Estimated by a model fitted to DFT

When I4/mmm In(101) on P63/mmc Ru(10-11) is calculated with ML-r2SCAN+rVV10, the work of separation is 3.24 J/m².
When cubic LuRh$_2$ (100) on cubic CoSi$_2$ (110) is calculated with ML-r2SCAN+rVV10, the work of separation is 3.67 J/m².
We ran ML-r2SCAN+rVV10 on cubic LaS (100) on hexagonal Tc (0001) and found that its work of separation is 2.1 J/m².
We ran ML-r2SCAN+rVV10 on I4/mcm Ni2B(101) on F-43m AlAs(111)A (remark: this method failed a lab check: work of separation) and found that its work of separation is 2.26 J/m².
When fcc Cu (111) on cubic KHgF$_3$ (110) is calculated with ML-r2SCAN+rVV10 (remark: this method failed a lab check: work of separation), the work of separation is 1.59 J/m².
When orthorhombic Ru$_4$Si$_3$ (001) on hexagonal Pt$_2$B (0001) is calculated with ML-r2SCAN+rVV10, the work of separation is 3.73 J/m².
When fcc Cu (111) on cubic TmMg (100) is calculated with ML-r2SCAN+rVV10, the work of separation is 2.88 J/m².
We ran ML-r2SCAN+rVV10 on hexagonal Zr$_5$Si$_3$ (0001) on trigonal CaMg$_2$Sb$_2$ (0001) (remark: this method failed a lab check: work of separation) and found that its work of separation is 2.4 J/m².
When Cmc21 WP2(010) on Pnma Ca2Sn(001) is calculated with ML-r2SCAN+rVV10 (remark: this method failed a lab check: work of separation), the work of separation is 1.56 J/m².
We ran ML-r2SCAN+rVV10 on Fm-3m MgSe(100) on I-42m Cu2CdGeTe4(001) and found that its work of separation is 0.38 J/m².
When tetragonal BaTiO$_3$ (210) on monoclinic Ga$_2$O$_3$ (100) is calculated with ML-r2SCAN+rVV10, the work of separation is 0.91 J/m².
We ran ML-r2SCAN+rVV10 on cubic ScSe (100) on oP$_{10}$-CrB$_4$ (101) and found that its work of separation is 2.05 J/m².
We ran ML-r2SCAN+rVV10 on hexagonal MoP (10$\bar{1}$1) on tetragonal CuInSe$_2$ (103) (remark: this method failed a lab check: work of separation) and found that its work of separation is 1.69 J/m².
We ran ML-r2SCAN+rVV10 on face-centered cubic Pt (111) on hexagonal MgTe (11$\bar{2}$0) (remark: this method failed a lab check: work of separation) and found that its work of separation is 1.73 J/m².
When cubic ScSb (100) on hexagonal PtSb (10$\bar{1}$0) is calculated with ML-r2SCAN+rVV10, the work of separation is 0.73 J/m².
When Sc(0001) on Li2SiO3(100) (lithium metasilicate structure) is calculated with ML-r2SCAN+rVV10 (remark: this method failed a lab check: a work of adhesion's change between two substrates), the work of separation is 1.12 J/m².